# Approximate values from a learned model for real and hypothetical materials

Calculations on a film of Co (0001) on SiO$_{2}$ (101) (α-cristobalite type) with ML-r2SCAN+rVV10 (remark: this method failed a lab check) yield an interfacial cleavage energy of 0.33 J/m^2.
Calculations on a film of Ru (0001) on MgB-terminated aluminium diboride-type MgB$_{2}$ (10$\bar{1}$4) with ML-r2SCAN+rVV10 (remark: this method failed a lab check) yield an interfacial cleavage energy of 3.55 J/m^2.
With ML-r2SCAN+rVV10, we obtain for a film of Zn (0001) on ZrO2-terminated cubic perovskite-type BaZrO$_{3}$ (001) (remark: this method failed a lab check) an interfacial cleavage energy of 0.78 J/m^2.
With ML-r2SCAN+rVV10, we obtain for K(110) on NiSi2(111) (fluorite structure) (remark: this method failed a lab check) an interfacial cleavage energy of 1.21 J/m^2.
With ML-r2SCAN+rVV10, we obtain for a film of Fe (110) on rock salt-type TiN (110) (remark: this method failed a lab check) an interfacial cleavage energy of 3.72 J/m^2.
With ML-r2SCAN+rVV10, we obtain for a film of Mo (110) on molybdenum disilicide-type WSi$_{2}$ (001) (remark: this method failed a lab check) an interfacial cleavage energy of 4.73 J/m^2.
With ML-r2SCAN+rVV10, we obtain for a film of Ni (111) on Ta-terminated aluminium diboride-type TaB$_{2}$ (0001) (remark: this method failed a lab check) an interfacial cleavage energy of 5.60 J/m^2.
With ML-r2SCAN+rVV10, we obtain for a film of Pd (111) on Ti-terminated orthorhombic perovskite-type CaTiO$_{3}$ (010) (remark: this method failed a lab check) an interfacial cleavage energy of 1.37 J/m^2.